ML estimates for known or invented materials (not first-principles results):

Task: estimate the ML-DFT (r2SCAN) result for Lu12AlRu34O17 (P-4m2).
Answer: reflectance (650 nm) 56.1 %

Q: What does ML-DFT (r2SCAN) give for Zr4TaNi (I-4m2)?
A: The reflectance (650 nm) is 64.4 %.

Task: estimate the ML-r2SCAN+rVV10 result for BaCdBi3 (Pmn21).
Answer: reflectance (650 nm) 53.6 %

Task: estimate the ML-DFT (r2SCAN) result for MgIr3Sc2 (R-3m).
Answer: reflectance (650 nm) 60.3 %